Estimates for ideal, clean interfaces

ML-r²SCAN+rVV10 run on PrMg(100)/Bi2In4S9(100) interface (remark: this method failed a lab check: work of separation) finished: work of separation = 2.42 J m⁻²
ML-r²SCAN+rVV10 run on Fm-3m Ni(110) on P-3m1 CaO2H2(0001) (remark: this method failed a lab check: work of separation) finished: work of separation = 0.71 J m⁻²
ML-r²SCAN+rVV10 run on Cu2HgSiSe4(110)/CaO(100) interface finished: work of separation = 0.42 J m⁻²
ML-r²SCAN+rVV10 run on YRh2(100)/Ni3Sn4(100) interface finished: work of separation = 3.78 J m⁻²
ML-r²SCAN+rVV10 run on Fe4N(110)/PdCu3(110) interface finished: work of separation = 4.61 J m⁻²
ML-r²SCAN+rVV10 run on I-42m Zr3GeO8(103) on P-31m CaSb2O6(11-20) finished: work of separation = 2.23 J m⁻²
ML-r²SCAN+rVV10 run on R-3c LaAlO3(11-20) on P2/c InNbO4(110) finished: work of separation = 2.17 J m⁻²
ML-r²SCAN+rVV10 run on Co2Al9(001)/VRh3(100) interface finished: work of separation = 6 J m⁻²
ML-r²SCAN+rVV10 run on AuZn(100)/PrOBr(001) interface (remark: this method failed a lab check: work of separation) finished: work of separation = 0.35 J m⁻²
ML-r²SCAN+rVV10 run on MoSi2(001)/PdSe(001) interface (remark: this method failed a lab check: work of separation) finished: work of separation = 2.28 J m⁻²
ML-r²SCAN+rVV10 run on Nb3Pt(111)/CaO2H2(0001) interface (remark: this method failed a lab check: work of separation) finished: work of separation = 1.22 J m⁻²
ML-r²SCAN+rVV10 run on NbB2(10-11)/V8N(100) interface finished: work of separation = 5.71 J m⁻²
ML-r²SCAN+rVV10 run on R3m InSe(0001) on P42/mmc PtS(101) finished: work of separation = 0.26 J m⁻²
ML-r²SCAN+rVV10 run on LaGa2(10-11)/As(0001) interface finished: work of separation = 0.85 J m⁻²
ML-r²SCAN+rVV10 run on P42/nmc HfO2(001) on I41/a ZrGeO4(001) finished: work of separation = 2.09 J m⁻²
ML-r²SCAN+rVV10 run on Pna21 BeSiN2(010) on P42/mnm TiO2(110) finished: work of separation = 1.08 J m⁻²